A fitted model's guesses for known or invented materials (not first-principles results).

ML-r2SCAN with HSE06 band edges predicts that N_O in WO3 (Pbcn) (under the most favorable growth conditions for the defect) (remark: further charges may be stable) has a formation energy (EF = Eg/2) of 3.03 eV. ML-r2SCAN+rVV10 with HSE06 band edges gives Zn on Cd's site in Zn3Cd3Sn6As8P4 (Cm) (in the growth that favours it most) (remark: further charges may be stable) a formation energy (EF = Eg/2) of -0.02 eV. ML-r2SCAN with HSE06 band edges gives Cu_Se in Sr2YAg5Se6 (C2/m) (under the most favorable growth conditions for the defect) (remark: further charges may be stable) a formation energy (EF = Eg/2) of 2.31 eV. ML-r2SCAN with HSE06 band edges gives Zr_La in La4Si2O7Se3 (I41/amd) (under the most favorable growth conditions for the defect) (remark: further charges may be stable) a formation energy (EF = Eg/2) of 1.64 eV. ML-r2SCAN+rVV10 with HSE06 band edges predicts that interstitial S in SiTePtS7 (P-31c) (in the growth that favours it most) (remark: further charges may be stable) has a formation energy (EF = Eg/2) of 0.93 eV. ML-r2SCAN with HSE06 band edges predicts that Cs_i in Cs2ZrO3 (Cmcm) (under the most favorable growth conditions for the defect) (remark: further charges may be stable) has a formation energy (EF = Eg/2) of 1.19 eV. ML-r2SCAN with HSE06 band edges predicts that F_O in Ta2O5 (C2/c) (under the most favorable growth conditions for the defect) (remark: further charges may be stable) has a formation energy (EF = Eg/2) of -1.36 eV. ML-r2SCAN with HSE06 band edges gives Li_Cd in Cd3(AsO4)2 (P21/c) (under the most favorable growth conditions for the defect) (remark: further charges may be stable) a formation energy (EF = Eg/2) of 1.38 eV. an ML model of the study of a defect (r2SCAN, against HSE06's band edges) gives P_Si in SiC (P63mc) (remark: further charges may be stable) a defect formation energy E_f (EF at midgap, most favorable chemical potentials) of 0.05 eV. ML-r2SCAN with HSE06 band edges gives N_O in Y2Si2O7 (P21/c) (under the most favorable growth conditions for the defect) (remark: further charges may be stable) a formation energy (EF = Eg/2) of 1.62 eV. ML-r2SCAN with HSE06 band edges predicts that Te_Sb in ZnSb2O4 (P42/mbc) (under the most favorable growth conditions for the defect) (remark: further charges may be stable) has a formation energy (EF = Eg/2) of 1.03 eV. ML-r2SCAN with HSE06 band edges gives F_O in Ra3Nb2O2(PO4)4 (P-1) (under the most favorable growth conditions for the defect) (remark: further charges may be stable) a formation energy (EF = Eg/2) of -0.51 eV. ML-r2SCAN with HSE06 band edges predicts that Ni_Ga in GaLuO2Se (P21/m) (under the most favorable growth conditions for the defect) (remark: further charges may be stable) has a formation energy (EF = Eg/2) of 1.05 eV. ML-r2SCAN+rVV10 with HSE06 band edges predicts that Ge_i in GePO3F (P21/c) (under the most favorable growth conditions for the defect) (remark: further charges may be stable) has a formation energy (EF = Eg/2) of 2.90 eV. ML-r2SCAN with HSE06 band edges gives Te_i in ZnGa2Te4 (I-4) (under the most favorable growth conditions for the defect) (remark: further charges may be stable) a formation energy (EF = Eg/2) of 2.26 eV. ML-r2SCAN+rVV10 with HSE06 band edges gives Se vacancy in Cd3Ga10Hg2Se5S15 (Pm) (in the growth that favours it most) (remark: further charges may be stable) a formation energy (EF = Eg/2) of 1.21 eV.